Approximate values: calculated results with some random noise added.

Based on approximate r²SCAN, the pairing energy ((Al_Hf-Sc_Hf)′′ formed from Al_Hf′ + Sc_Hf′, positive if bound) for the complex formed by substitutional aluminum on the hafnium site and substitutional scandium on the hafnium site in ordered Hf0.5Zr0.5O2 (Pc, an ordered alloy) is estimated at about -0.14 eV.
Approximate HSE predicts the pairing energy (Fermi energy at the conduction band edge, positive if bound) for the complex formed by substitutional fluorine on the oxygen site and a hafnium vacancy in monoclinic HfO2 (P2_1/c) (remark: v_Hf(-4) may not be converged) to be 1.6 eV.
We report the approximate HSE pairing energy ((O_C-N_i)• formed from O_C•• + N_i′, positive if bound) for O on C's site next to interstitial N in 4H-SiC (P63mc) (remark: O_C–N_i(+1) can rearrange into a lower defect; O_C–N_i can rearrange into a lower defect; N_i can rearrange into a lower defect) as 3.23 eV.
Approximate HSE predicts the pairing energy (Fermi energy at the conduction band edge, positive if bound) for the complex formed by substitutional gallium and a chromium interstitial in Si to be about 0.4 eV.
